These calculated values have been blurred a little, so none is exact

We ran approximate HSE06 on the first-neighbour pair formed by a single O atom replacing N and one O atom in place of a host N atom in wurtzite AlN and found that its association energy for O_N(+1) + O_N(+1) → O_N–O_N(+2) is -0.6 eV.
We ran approximate HSE06 on a complex of In at a Ga site and a Si atom occupying an As site in zinc-blende GaAs (F-43m) (remark: In_Ga–Si_As(0) may not be converged) and found that its binding energy (positive if they attract) (between neutral defects) is -0.14 eV.